Estimates, from a fitted model

ML-estimated bandgap [eV]:
Cd0.95Ga0.05O | 2.71
Ba$_{3}$Bi$_{2}$(PS$_{4}$)$_{4}$ | 2.52
NdCoGa5O10 | 3.05
Li$_{0.735}$Ga$_{0.71}$Ge$_{0.2707}$Si$_{0.0142}$S$_{2}$ | 3.64
CuIn$_{0.83}$Ga$_{0.17}$S$_{2}$ | 1.58
Sr$_{3}$K$_{6}$P$_{2}$Se$_{11}$ | 2.52
RbZn$_{2}$B$_{3}$O$_{7}$ | 4.70
Ga$_{1.17}$Sb$_{0.83}$Te$_{0.06}$ | 0.69
EuCdSnTe4 | 1.22
SnS$_{0.16}$Te$_{1.84}$ | 0.46
K$_{2}$ErPtI$_{7}$ | 1.78
hexagonal C$_{0.99}$Si$_{0.01}$ (P6$_{3}$/mmc, hexagonal) | 4.33
K$_{2}$B$_{1.6}$Ge$_{0.4}$S$_{7}$ | 2.89
K3Ta1.98Nb0.02AsS11 | 2.18
Cu2Ge(AsSe3)2 | 1.28
Ba$_{0.4}$Hg$_{0.6}$S | 1.92
CaEu$_{5}$Te$_{6}$ | 1.94
Cd0.75Hg2.25AsSe4I | 2.07
Tl$_{0.08}$Cs$_{0.92}$Sb$_{2}$S$_{4}$ | 1.93
Ba$_{0.04}$Sr$_{0.96}$Ga$_{2}$S$_{4}$ | 3.96
CsSbSe$_{3}$Zn | 1.86
Nb3O8 | 3.28
Nb2CuS6 | 0.90
SiC0.9Ge0.1 | 2.64
Sr$_{6}$Yb$_{5}$AsCl$_{4}$O$_{14}$ | 3.57
monoclinic Sr$_{2}$Co$_{0.3}$Ni$_{0.7}$TeO$_{6}$ (P2$_{1}$/c, monoclinic) | 3.34
orthorhombic CdSe$_{0.2}$S$_{0.8}$O$_{4}$ (Pmn2$_{1}$, orthorhombic) | 5.29
Cu$_{1.95}$Cd$_{1.034}$Ba$_{0.066}$Sn$_{0.96}$Se$_{4}$ | 1.04
Rb0.95Cs0.05ErS2 | 3.90
Li2Sn0.1In2Si0.9Se6 | 2.51
Li$_{2}$Mn$_{3}$Cr$_{4}$RuO$_{18}$ | 1.26
Sr$_{4}$Cl$_{2}$N$_{4}$W | 2.92